amorphous SiO2/HfO2 stack with an oxide layer whose cations are 50% tantalum and 50% strontium
functional: ML-r2SCAN
remark: a learned potential made the glass; this method failed a lab check; the HfO2 is largely crystalline
threshold voltage shift ΔV_th: -0.656 V

amorphous SiO2/HfO2 stack with an oxide layer whose cations are 50% vanadium and 50% yttrium
functional: ML-r2SCAN
remark: a learned potential made the glass; this method failed a lab check; the HfO2 is largely crystalline
threshold voltage shift ΔV_th: -0.237 V

a-SiO2/a-HfO2 interface with ScO_x interlayer
functional: ML-r2SCAN
remark: a learned potential made the glass; this method failed a lab check; the HfO2 is largely crystalline
threshold voltage shift ΔV_th: -0.118 V

amorphous SiO2/HfO2 stack with an oxide layer whose cations are 50% cesium and 50% strontium
functional: ML-r2SCAN
remark: a learned potential made the glass; this method failed a lab check; the HfO2 is largely crystalline
threshold voltage shift ΔV_th: -1.793 V